formula  space group  theory  mean electron mass [electron masses]
Bi2SrF8  F-43m, no. 216  ML-DFT (r2SCAN)  2.11
BaAl4O7  Pmn21  ML-DFT (r2SCAN)  0.44
C13H12Y2O6Co  P-1  ML-r²SCAN+rVV10  14.9
SrB2Se4  Cccm, no. 66  ML-DFT (r2SCAN)  0.48
Tl2Mn2MgYF12  P1, no. 1  ML-r²SCAN+U  1.77
RbCuCdF6  Imma  ML-DFT (r2SCAN)  4.1
SrPaRbS4  P222_1, no. 17  ML-r²SCAN+rVV10  9.7
V8Sn2GdSbO28  P-1, no. 2  ML-DFT (r2SCAN)  4.0
Mn9Ni4O13  R3m, no. 160  ML-r²SCAN+U  0.64
NbYB4O10  P-62c, no. 190  ML-DFT (r2SCAN)  4.0
Ta2SrBa2H16  Pa-3, no. 205  ML-DFT (r2SCAN)  1.82
AgIn2Li3I2Cl12  P2_1/c, no. 14  ML-DFT (r2SCAN)  4.2
SrSn3TePb3O10  C2, no. 5  ML-DFT (r2SCAN)  0.58
Al2NaKTe2S2  P-1, no. 2  ML-r²SCAN+rVV10  0.43
WCrO6  C2, no. 5  ML-r²SCAN+rVV10  3.4
Zr3CaBaS5O23  R-3, no. 148  ML-DFT (r2SCAN)  8.4
NaCa5Si2BiMoO14  Pm, no. 6  ML-DFT (r2SCAN)  5.7
HfGd2Cs2As8O24  P-3, no. 147  ML-DFT (r2SCAN)  0.84
Fe2AgRbI8  P-3, no. 147  ML-r²SCAN+U+rVV10  9.6
LaCaAsS  R3m, no. 160  ML-r²SCAN+rVV10  0.38
RbCa(NO2)3  R3  ML-DFT (r2SCAN)  10.5
InTi2Sc2Li2Na3O11  P4_122, no. 91  ML-DFT (r2SCAN)  3.5
CoZn2AgF8  P1, no. 1  ML-r²SCAN+U+rVV10  15.7
Ge12H24Cl2CaF6O7  C2, no. 5  ML-r²SCAN+rVV10  1.97